{"formula": "CuBe4O5", "sg": "P4/ncc", "xc": "ML-r2SCAN+U", "effective mass of holes [m_0]": 4.6}